Within ML-DFT (r2SCAN), Mn₅Ni [Amm2, No. 38] is found to have an estimated band gap of 0.00 eV.
an AgNbO₃/LaAlₓLu₁₋ₓO₃ (x = 0.5) heterostructure, (001) orientation, at the in-plane lattice constant of SrSnO₃ was studied in an ML model of a dielectric-dependent hybrid with spin–orbit coupling (remark: this method failed a lab check), where its hole barrier from the first layer into the second equals 0.60 eV.